Estimates, from a fitted model

Columns: ML-estimated thermal conductivity [W m⁻¹ K⁻¹]; ML-estimated temperature of fusion [kelvin]; ML-estimated ΔH_f [eV/at.]; ML-estimated Debye temperature Θ_D [kelvin]
Sn$_{3}$Mg$_{8}$Si: 3.84 1129 -0.26 385
Sc$_{2}$Hf$_{2}$O$_{7}$: 2.21 2538 -3.83 547
CuCo$_{0.4}$Sn$_{1.6}$S$_{4}$: 1.07 1060 -0.52 288
LaFe$_{4}$Ag$_{12}$: 16.5 1135 0.09 222
Al$_{5}$Bi$_{3}$O$_{12}$ (space group Ia-3d, No. 230): 5.3 1684 -2.59 473
BeGeAs2: 37.1 1392 -0.21 410
Gd$_{2.99}$Pb$_{0.01}$Fe$_{5}$O$_{12}$: 4.58 1877 -2.55 496
BrCr$_{2}$O$_{4}$Pr: 2.97 2071 -2.65 391
CsPrSe$_{2}$: 1.55 1652 -1.99 196
NaBr$_{0.98}$Cl$_{0.02}$: 2.29 999 -1.88 220
ZnGe$_{7}$N$_{10}$: 19.4 1676 -0.24 586
Cu3NbS3.95Se0.05: 3.86 1419 -0.71 289
ZrMn$_{2}$Bi$_{2}$ (space group P-3m1, No. 164): 3.42 1221 -0.23 189
MnSbSe$_{3}$: 1.47 976 -0.48 182
MgSb0.02Si0.98As2: 9.6 1304 -0.38 316
HfZn3: 38.1 1389 -0.29 306
Ca$_{3.06}$Sm$_{0.94}$Bi$_{3}$: 1.11 1627 -1.05 194
Cd$_{3}$Si$_{2}$: 15.5 800 0.08 254
Tl$_{9}$BiS$_{6}$ (space group I4/mcm, No. 140): 0.399 773 -0.35 117
Ba0.6Hg0.4ZrO3: 1.98 2079 -3.18 418
Cd$_{0.55}$Sr$_{0.45}$Se: 1.26 1415 -1.42 216
CaAg$_{4}$MoO$_{6}$: 0.77 1104 -1.34 227
AgPSeO: 0.78 756 -0.69 186
NaGa$_{2}$AgSe$_{4}$: 0.87 1032 -0.75 188
ZrBiPd: 5.00 1500 -0.61 189
Na$_{0.05}$Mn$_{0.95}$As$_{0.968}$: 6.3 1178 -0.32 292
CuSbSCl$_{2}$: 0.95 657 -0.65 228
Cu$_{0.95}$Ge$_{0.05}$Cl (space group F-43m, No. 216): 0.73 711 -0.69 197
WN$_{0.882}$C$_{0.098}$: 20.1 2389 -0.27 456
P$_{4}$I$_{11}$N$_{3}$: 1.06 437 -0.12 113
TlAg9Se5: 0.194 1001 -0.15 145
lanthanum gallium garnet (La$_{3}$Ga$_{5}$O$_{12}$): 4.62 1933 -2.85 452